Estimates only: a machine-learned model predicted what each named method would give, and no value below is a calculation or measurement. Some random noise has been added.

Turning to the first-neighbour pair formed by Sr at a site normally held by Ti and one Ta atom in an interstitial position in TiO2 (P42/mnm), the surrogate HSE06 binding energy (cost of moving the two defects far apart, all species neutral) amounts to about 5.21 eV.
The pair binding energy (energy of the isolated neutral defects minus that of the neutral pair) for a pair of adjacent defects in cuprite Cu2O comprising the Al interstitial and P at a site normally held by Cu, according to surrogate HSE06, is about 2.8 eV.
With the surrogate HSE06 functional, the neutral complex binding energy for the 1NN complex of a single Cu interstitial with Co occupying one Zn site in ZnSe works out to 1.70 eV.
In the case of As occupying one Hf site adjacent to an extra Na atom between lattice sites in monoclinic HfO2 (remark: all defects neutral), the pairwise binding energy from surrogate HSE06 is 2.1 eV.
